ML-r²SCAN+rVV10 predicts that Pm-3m FeNi3(100) on F-43m BeS(110) (remark: this method failed a lab check) has a work per unit area to separate the interface into two free surfaces of 1.67 J/m². ML-r²SCAN+rVV10 predicts that the V(110)–1L α-In2Se3 (octahedral In down) interface has an unrelaxed work of adhesion of 6.06 J/m². an ML model of a dielectric-dependent hybrid + spin-orbit coupling predicts that SrHfO3/BiInO3, coherently strained to (001)-oriented K0.5Na0.5TaO3 (remark: this method failed a lab check) has a conduction band step from the first layer to the second layer of -1.53 eV. ML-r2SCAN meta-GGA gives rhombohedral sodium copper selenide (NaCu6Se4) (space group R-3m) a shear modulus of elasticity of 13.4 GPa. ML-r2SCAN meta-GGA gives the (01-12) surface plane of rhombohedral tin silicide (SnSi) (space group R-3m) a workfunction of 4.51 eV. ML-HSE06 hybrid DFT gives monoclinic cesium palladium oxide (CsPd4O8) (space group C2/m) an ion-clamped dielectric constant of 5.95. ML-r²SCAN+rVV10 predicts that the (100) surface plane of cubic barium tungsten nitride (Ba3WN4) (space group I-43m) has an ionization energy of 2.17 eV. an ML model of an optimally tuned hybrid with spin-orbit coupling predicts that monoclinic Cs2AsS3 (space group C2/m) has an estimated energy gap of 4.22 eV. ML-r2SCAN meta-GGA gives cubic Sc2Ta3Ga4Re3C2 (space group Fd-3m) an ωp of 1.85 eV. ML-r²SCAN+rVV10 predicts that amorphous (B2O3)0.381(TiO2)0.413(Ga2O3)0.206 (remark: a learned potential made the glass) has an energy of formation from the elements of -2.60 eV/atom. ML-HSE06 + spin-orbit coupling predicts that AlAs0.9375Sb0.0625/In0.5625Ga0.4375As0.875P0.125 on GaAs(110) (remark: this method failed a lab check) has a valence band step from the second layer to the first layer of -0.57 eV. ML-r2SCAN meta-GGA predicts that amorphous Si0.77Y0.23O1.565N0.213 (remark: a learned potential made the glass) has an estimated band gap Eg including band-tail states of 3.99 eV. ML-r²SCAN with hybrid band edges gives a-Sn0.8Zn0.2O1.8 deposited on Si (remark: a learned potential made the glass; this method failed a lab check) an electron barrier height of -1.41 eV. an ML model of a dielectric-dependent hybrid + spin-orbit coupling gives β-Al1.25Ga0.75O3/β-Al1.25In0.25Ga0.5O3, coherently strained to (−201)-oriented β-Ga2O3 (remark: this method failed a lab check) a valence band step from the second layer to the first layer of -0.17 eV. ML-r2SCAN meta-GGA gives amorphous (Ga2O3)0.301(ZnO)0.529(In2O3)0.169 (remark: a learned potential made the glass) a static relative permittivity εr of 13.1. ML-r2SCAN meta-GGA predicts that tetragonal Mg5Ag3 intermetallic (space group I4/mcm) has an ωp of 5.63 eV. ML-r2SCAN meta-GGA gives Be4MoO7 (space group F-43m) a hole effective mass mh* of 2.16 m₀. ML-r2SCAN meta-GGA gives LuRu/a-HfO2 (remark: a learned potential made the glass; this method failed a lab check) a Φm,eff of 3.48 eV. ML-r²SCAN+rVV10 gives La3CuS5 (space group Pnma) (at 300 K) a κL (isotopically pure) of 1.52 W/(m·K). ML-r²SCAN with HSE06's shift predicts that amorphous 77.3SiO2–19B2O3–3.7P2O5 (mol%) (remark: a learned potential made the glass; this method failed a lab check) has an estimated optical gap E_opt from Tauc extrapolation of 8.15 eV. ML-r2SCAN meta-GGA gives LiAg2VO4 (space group P2/c) (remark: without LO-TO splitting) an ω_max(Γ) of 774 cm⁻¹. ML-r2SCAN meta-GGA gives largely disordered Ta3Pt/a-HfO2 (remark: a learned potential made the glass) an unrelaxed W_sep of 3.68 J/m². ML-r2SCAN meta-GGA predicts that monoclinic zirconium vanadium telluride (ZrVTe2) (space group C2/c) has an ωp of 1.70 eV. ML-r²SCAN+rVV10 gives Zn2TiTe4 (space group P4/mmm) an ωp of 1.18 eV. ML-r2SCAN meta-GGA gives the Fe3Si/Ga2AsSb(110) contact an interface energy per unit area of 2.01 J/m². ML-r²SCAN+rVV10 predicts that amorphous (Al2O3)0.698(La2O3)0.189(SrO)0.113 (remark: a learned potential made the glass) has a density ρ of 4.01 g/cm^3. ML-r²SCAN+rVV10 with HSE06 band edges gives CuGaS2(110) [I-42d] covered by NaF(100) [Fm-3m] a valence band step from the substrate to the film of -4.22 eV. ML-r2SCAN meta-GGA gives Sc3Ir2Au (space group P4/mmm) a formation energy from the elements of -1.03 eV/atom. ML-r2SCAN meta-GGA predicts that BaBeNH3 (space group Pnma) has an ion-clamped dielectric constant of 3.97. ML-DD-RSH-CAM with spin-orbit coupling gives MgTiN2 (space group P3m1) an estimated energy gap of 2.04 eV. ML-r²SCAN with HSE06's shift gives amorphous (Ta2O5)0.818(SrO)0.182 (remark: a learned potential made the glass; this method failed a lab check) an estimated optical gap E_opt from Tauc extrapolation of 4.68 eV. ML-HSE06 hybrid DFT predicts that monoclinic NaSr2IO6 (space group P21/c) has an estimated energy gap of 4.83 eV.